Surrogate-model predictions for possibly hypothetical materials.

Calculations on a neutral Se vacancy in CdRa<sub>3</sub>Se<sub>4</sub> [I4/m] (under selenium-rich conditions) with ML-HSE06 yield an E<sub>form</sub> of 3.05 eV. Calculations on a neutral Hf vacancy in AlHf<sub>7</sub>N<sub>8</sub> [Fm-3m] (under hafnium-rich conditions) with ML-r2SCAN yield an E<sub>form</sub> of 0.96 eV. With ML-r2SCAN, we obtain for a neutral N vacancy in N<sub>5</sub>SrTiZn<sub>5</sub> [Pccm] (under nitrogen-rich conditions) an E<sub>form</sub> of 1.76 eV. Calculations on a neutral O vacancy in scandium aluminate [R3m] (under oxygen-rich conditions) with ML-r2SCAN yield an E<sub>form</sub> of 6.85 eV. Calculations on a neutral Se vacancy in Cu<sub>2</sub>Se<sub>3</sub>Y [P6<sub>3</sub>/mmc] (under selenium-rich conditions) with ML-r2SCAN yield an E<sub>form</sub> of 1.81 eV. With ML-r2SCAN, we obtain for a neutral B vacancy in B<sub>2</sub>Pd [Pmmn] (under boron-rich conditions) an E<sub>form</sub> of 0.07 eV. Calculations on a neutral S vacancy in silver zinc tin sulfide [Pc] (under sulfur-rich conditions) with ML-r2SCAN yield an E<sub>form</sub> of 1.66 eV. With ML-r2SCAN, we obtain for a neutral O vacancy in InO<sub>10</sub>TaTi<sub>2</sub>Zn<sub>2</sub> [Pbcm] (under oxygen-rich conditions) an E<sub>form</sub> of 4.32 eV. Calculations on a neutral Cu vacancy in Cu2HfGa [Fm-3m] (Cu-rich) with ML-r2SCAN yield an E<sub>form</sub> of 0.22 eV. Calculations on a neutral O vacancy in KO<sub>6</sub>Se<sub>2</sub>Y [Pnma] (under oxygen-rich conditions) with ML-r2SCAN yield an E<sub>form</sub> of 2.78 eV. With ML-r2SCAN, we obtain for a neutral O vacancy in O<sub>3</sub>Ta<sub>6</sub>Te<sub>2</sub>V<sub>3</sub> [P2<sub>1</sub>/m] (under oxygen-rich conditions) an E<sub>form</sub> of 5.09 eV. With ML-r2SCAN+rVV10, we obtain for a neutral Mg vacancy in Mg<sub>2</sub>SbTe<sub>5</sub>Y [P3m1] (under magnesium-rich conditions) an E<sub>form</sub> of 2.90 eV. Calculations on a neutral Hf vacancy in BHf<sub>4</sub>Mg<sub>8</sub> [Fd-3m] (under hafnium-rich conditions) with ML-r2SCAN yield an E<sub>form</sub> of 2.30 eV. Calculations on a neutral Ta vacancy in TaN [P6/mmm] (Ta-rich) with ML-r2SCAN yield an E<sub>form</sub> of 2.29 eV. Calculations on a neutral N vacancy in Ti3Mn13Be3C5N8 [P-1] (N-rich) with ML-r2SCAN yield an E<sub>form</sub> of 1.42 eV. Calculations on a neutral Te vacancy in Ba<sub>27</sub>Po<sub>2</sub>Te<sub>25</sub> [Immm] (under tellurium-rich conditions) with ML-r2SCAN yield an E<sub>form</sub> of 4.47 eV.